Surrogate-model predictions

According to estimated r2SCAN+rVV10, P6222 NbSi2(10-11) on P63/mmc Ru(0001) has a work of separation of 4.8 J/m².

According to estimated r2SCAN+rVV10, I-4 ZnIn2Te4(100) on F-43m YNiBi(100) has a work of separation of 1.2 J/m².

According to estimated r2SCAN+rVV10, fcc Au(110) on cubic CoCr2O4(110) (remark: this method failed a lab check: work of separation) has a work of separation of 1.2 J/m².

According to estimated r2SCAN+rVV10, oP10-CrB4(001) on β′-TaRu(101) has a work of separation of 5.1 J/m².

At the estimated r2SCAN+rVV10 level, hexagonal Ni3N(10-11) on pyrite-type PdAs2(110) shows a work of separation of 3 J/m².

According to estimated r2SCAN+rVV10, cubic BaSnO3(100) on rhombohedral RbSmS2(0001) has a work of separation of 0.5 J/m².

At the estimated r2SCAN+rVV10 level, D022 NbGa3(101) on fcc Pt(111) shows a work of separation of 4.2 J/m².

At the estimated r2SCAN+rVV10 level, P63/mmc Ru(0001) on P-6m2 MoP(10-10) shows a work of separation of 4.4 J/m².

At the estimated r2SCAN+rVV10 level, orthorhombic Ta3S2(010) on hexagonal AuSn(10-10) shows a work of separation of 0.5 J/m².

At the estimated r2SCAN+rVV10 level, P63/mcm Hf5Si3(10-10) on Pnma Sb2Se3(101) (remark: this method failed a lab check: work of separation) shows a work of separation of 2.7 J/m².

At the estimated r2SCAN+rVV10 level, tetragonal LaOBr(001) on tetragonal SrHBr(001) shows a work of separation of 0.5 J/m².

According to estimated r2SCAN+rVV10, P63/mmc Ru(0001) on Cmce Ga(001) has a work of separation of 3.5 J/m².

According to estimated r2SCAN+rVV10, cubic SrPd2(110) on cubic Laves phase PrPt2(110) has a work of separation of 3.2 J/m².

According to estimated r2SCAN+rVV10, B27-TiB(210) on tetragonal SrGa4(103) has a work of separation of 2.4 J/m².

At the estimated r2SCAN+rVV10 level, Fm-3m Na2Se(111) on R3c LiTaO3(11-20) shows a work of separation of 0.5 J/m².

According to estimated r2SCAN+rVV10, C2/m Ga4GeO8(001) on P63/mmc AgAlO2(10-10) has a work of separation of 1.1 J/m².

At the estimated r2SCAN+rVV10 level, δ-UO3(110) on PbFCl-type NdOCl(001) shows a work of separation of 0.9 J/m².

According to estimated r2SCAN+rVV10, monoclinic NbTe2(10-1) on tetragonal PaAs2(001) has a work of separation of 0.4 J/m².

According to estimated r2SCAN+rVV10, I4/mmm OsAl2(001) on Fd-3m Ca2Ta2O7(100) has a work of separation of 1 J/m².

At the estimated r2SCAN+rVV10 level, fcc Th(111) on hexagonal Dy(0001) shows a work of separation of 2.5 J/m².

At the estimated r2SCAN+rVV10 level, hexagonal Cd(10-10) on orthorhombic Ir3Si4(100) shows a work of separation of 2 J/m².

According to estimated r2SCAN+rVV10, P63/mmc Hf(0001) on I-42d CuGaS2(101) (remark: this method failed a lab check: work of separation) has a work of separation of 2.7 J/m².

At the estimated r2SCAN+rVV10 level, tetragonal CoPt(101) on TiSi2(001) (Fddd) shows a work of separation of 4.5 J/m².

At the estimated r2SCAN+rVV10 level, tetragonal TiAlN2(001) [rock salt (100)] on Heusler Co2FeSi(110) shows a work of separation of 3.3 J/m².

At the estimated r2SCAN+rVV10 level, P63/mcm Hf5Ge3(10-11) on P21/m ZrTe3(001) shows a work of separation of 2 J/m².

According to estimated r2SCAN+rVV10, anti-ThCr2Si2-type La2BiO2(101) on orthorhombic YGe(010) has a work of separation of 1.6 J/m².

At the estimated r2SCAN+rVV10 level, cubic PbS(100) on orthorhombic GaO2H(100) shows a work of separation of 0.3 J/m².

According to estimated r2SCAN+rVV10, tetragonal NbP(101) on hexagonal Ti2AlC(0001) has a work of separation of 4.8 J/m².

At the estimated r2SCAN+rVV10 level, rhombohedral B13C2(0001) on α-B6O(01-12) (remark: this method failed a lab check: work of separation) shows a work of separation of 5.1 J/m².

At the estimated r2SCAN+rVV10 level, cubic ScSe(100) on trigonal SrSb2O6(10-12) (remark: this method failed a lab check: work of separation) shows a work of separation of 2.2 J/m².

At the estimated r2SCAN+rVV10 level, CaCu5-type YCo5(10-10) on trigonal GeO2(10-10) (remark: this method failed a lab check: work of separation) shows a work of separation of 3.4 J/m².

According to estimated r2SCAN+rVV10, Y(0001)/HfO2(100) (polar orthorhombic hafnia structure) (remark: this method failed a lab check: a work of adhesion's change between two substrates) has a work of separation of 2.3 J/m².